# Machine-learning estimates for real and hypothetical materials (not simulated directly)

With ML-r2SCAN meta-GGA, we obtain for CaZn2Ga4O9 (P2/m) (remark: without LO-TO splitting) a maximum zone-center phonon frequency (no LO-TO splitting) of 730 cm-1.
Calculations on Ca<sub>8</sub>Ti<sub>3</sub>SnMo<sub>4</sub>O<sub>24</sub> (Pbcm, no. 57) with ML-r2SCAN+U (remark: without LO-TO splitting) yield a maximum zone-center phonon frequency (no LO-TO splitting) of 820 cm-1.
Calculations on Co<sub>3</sub>RuAl<sub>4</sub> (Im-3m, no. 229) with ML-r2SCAN meta-GGA (remark: without LO-TO splitting) yield a maximum zone-center phonon frequency (no LO-TO splitting) of 404 cm-1.
Calculations on ordered Al<sub>2</sub>Se<sub>1.5</sub>S<sub>1.5</sub> (R-3m, no. 166) with ML-r2SCAN meta-GGA (remark: without LO-TO splitting) yield a maximum zone-center phonon frequency (no LO-TO splitting) of 461 cm-1.
Calculations on Sr<sub>4</sub>Zr<sub>3</sub>SnO<sub>12</sub> (P-1, no. 2) with ML-r2SCAN meta-GGA (remark: without LO-TO splitting) yield a maximum zone-center phonon frequency (no LO-TO splitting) of 790 cm-1.
Calculations on Mg<sub>4</sub>Cr<sub>3</sub>W<sub>3</sub>O<sub>16</sub> (R-3m, no. 166) with ML-r2SCAN+U (remark: without LO-TO splitting) yield a maximum zone-center phonon frequency (no LO-TO splitting) of 843 cm-1.
Calculations on HfNb<sub>2</sub>CrMoO<sub>10</sub> (P4<sub>2</sub>nm, no. 102) with ML-r2SCAN+U (remark: without LO-TO splitting) yield a maximum zone-center phonon frequency (no LO-TO splitting) of 823 cm-1.
Calculations on ordered HgTe<sub>0.5</sub>S<sub>0.5</sub> (I-42d, no. 122) with ML-r2SCAN+rVV10 (remark: without LO-TO splitting) yield a maximum zone-center phonon frequency (no LO-TO splitting) of 248 cm-1.
With ML-r2SCAN+U+rVV10, we obtain for hexagonal TlCoI₃ (P6₃/mmc, No. 194) (remark: without LO-TO splitting) a maximum zone-center phonon frequency (no LO-TO splitting) of 186 cm-1.
With ML-r2SCAN meta-GGA, we obtain for magnesium heptaboride (MgB<sub>7</sub>) (Cmmm, no. 65) (remark: without LO-TO splitting) a maximum zone-center phonon frequency (no LO-TO splitting) of 1124 cm-1.
Calculations on SrNd2O4 (Pnma) with ML-r2SCAN0 (remark: without LO-TO splitting) yield a maximum zone-center phonon frequency (no LO-TO splitting) of 608 cm-1.
Calculations on Ga<sub>2</sub>Cu<sub>6</sub>GeSb<sub>3</sub> (C2/m, no. 12) with ML-r2SCAN meta-GGA (remark: without LO-TO splitting) yield a maximum zone-center phonon frequency (no LO-TO splitting) of 229 cm-1.